Estimated by a model fitted to DFT

compound; space group; system; functional; result
cubic diamond (carbon); -; As-Pd pair (As_C–Pd_C); ML-DFT-HSE06; Eb for (As_C–Pd_C)^{-} from As_C^{+} + Pd_C^{2-} (positive means attraction) 3.2 eV
cubic Sc2O3; Ia-3; Ga on Sc's site next to interstitial N; ML-predicted DFT-HSE06; Eb for EF at the CBM (positive means attraction) -0.21 eV
aluminum arsenide (AlAs); -; S-Si pair (S_As–Si_Al); surrogate DFT-HSE06; Eb for (S_As–Si_Al)^{2+} from S_As^{+} + Si_Al^{+} (positive means attraction) -0.64 eV
corundum (alumina); -; Cu-N pair (Cu_i–N_i); ML-estimated DFT-HSE06; Eb for EF at the CBM (positive means attraction) 0.5 eV
zinc-blende InP; F-43m; vacancy of P next to interstitial Li; surrogate DFT-HSE06; Eb for neutral defects (positive means attraction) 1.06 eV
magnesium oxide (MgO); -; Hf-Cu pair (Hf_Mg–Cu_i); estimated DFT-HSE06; Eb for (Hf_Mg–Cu_i)^{-} from Hf_Mg^{0} + Cu_i^{-} (positive means attraction) 1.01 eV
monoclinic HZO (HfZrO4); #7; As-Sr pair (As_Zr–Sr_Zr), ordered alloy structure; ML-predicted DFT-HSE06; Eb for (As_Zr–Sr_Zr)^{3-} from As_Zr^{-} + Sr_Zr^{2-} (positive means attraction) 0.07 eV
cubic boron nitride; -; Ga-Mg pair (Ga_B–Mg_B); surrogate DFT-HSE06; Eb for (Ga_B–Mg_B)^{-} from Ga_B^{0} + Mg_B^{-} (positive means attraction) -0.28 eV
α-quartz silica; -; Mg-Se pair (Mg_Si–Se_O); ML-estimated DFT-HSE06; Eb for (Mg_Si–Se_O)^{0} from Mg_Si^{0} + Se_O^{0} (positive means attraction) 4.14 eV
monoclinic IGZO (InGaZnO4); #10; Li-Mg pair (Li_In–Mg_Zn), ordered alloy structure; ML-estimated DFT-HSE06; Eb for (Li_In–Mg_Zn)^{2-} from Li_In^{2-} + Mg_Zn^{0} (positive means attraction) 0.03 eV
HfO2; Pca21; Sn on Hf's site next to interstitial H; estimated DFT-HSE06; Eb for EF at midgap (positive means attraction) 0.15 eV
bixbyite indium oxide; -; C-Cu pair (C_O–Cu_i); surrogate DFT-HSE06; Eb for neutral defects (positive means attraction) 1.17 eV
tetragonal SrTiO3; I4/mcm; Ag on Sr's site next to a vacancy of Ti; surrogate DFT-HSE06; Eb for neutral defects (positive means attraction) 0.43 eV
β-Ga2O3; C2/m; Te on O's site next to Zr on Ga's site; surrogate DFT-HSE06; Eb for (Te_O–Zr_Ga)^{5+} from Te_O^{4+} + Zr_Ga^{+} (positive means attraction) -1.2 eV
gallium nitride (GaN); -; B-B pair (B_Ga–B_Ga); surrogate DFT-HSE06; Eb for EF at the VBM (positive means attraction) 0.47 eV
aluminum nitride (AlN); -; C-Te pair (C_N–Te_N); estimated DFT-HSE06; Eb for (C_N–Te_N)^{2+} from C_N^{+} + Te_N^{+} (positive means attraction) 1.26 eV
4H-silicon carbide; -; Sc-Te pair (Sc_Si–Te_C); ML-estimated DFT-HSE06; Eb for neutral defects (positive means attraction) 2.88 eV
hexagonal germanium dioxide; -; Si-Y pair (Si_Ge–Y_Ge); estimated DFT-HSE06; Eb for EF at midgap (positive means attraction) 0.2 eV
wurtzite ZnO; P63mc; N on O's site next to S on O's site; estimated DFT-HSE06; Eb for EF at the CBM (positive means attraction) -0.02 eV
tungstenite (tungsten disulfide); #194; Fe-N pair (Fe_W–N_S); estimated DFT-HSE06; Eb for (Fe_W–N_S)^{3-} from Fe_W^{2-} + N_S^{-} (positive means attraction) -1.09 eV
2H-MoS2; P63/mmc; Fe on Mo's site next to Ti on Mo's site; surrogate DFT-HSE06; Eb for (Fe_Mo–Ti_Mo)^{2-} from Fe_Mo^{0} + Ti_Mo^{2-} (positive means attraction) -0.16 eV
HfSiO4; I41/amd; Sc on Si's site next to Si on Hf's site; ML-predicted DFT-HSE06; Eb for (Sc_Si–Si_Hf)^{0} from Sc_Si^{0} + Si_Hf^{0} (positive means attraction) 1.31 eV
beta-Si3N4; P63/m; Mg on Si's site next to Sn on Si's site; ML-DFT-HSE06; Eb for (Mg_Si–Sn_Si)^{+} from Mg_Si^{0} + Sn_Si^{0} + h⁺ (positive means attraction) 0.39 eV
gallium antimonide (GaSb); -; Co-H pair (Co_i–H_i); estimated DFT-HSE06; Eb for EF at the VBM (positive means attraction) -0.02 eV